Estimates, from a fitted model

# ML-estimated atomic volume [Å³]; ML-estimated formation enthalpy per atom [eV per atom]; ML-estimated bulk modulus [GPa]; ML-estimated Debye temperature θ_D [K]; ML-estimated temperature of fusion [K]
barium europium hafnium oxide BaEuHf$_{2}$O$_{6}$: 14.12 -3.7 156 427 2536
Cu2Hg2H2S2O11: 11.69 -1.1 56 289 857
CdGe$_{6}$H$_{4}$N$_{4}$O$_{2}$: 14.25 -0.40 41.6 310 862
La2CuSiO6: 12.32 -3.1 133 418 1986
ErLiSi$_{2}$O$_{6}$: 11.62 -3.3 109 542 1705
Al2Cd3Ge3O12: 10.91 -2.2 162 496 1705
B$_{3}$C$_{6}$ClH$_{8}$Mn$_{2}$O$_{6}$: 12.21 -1.0 22.5 334 652
europium sodium arsenide EuNaAs: 27.1 -1.1 36.8 237 1450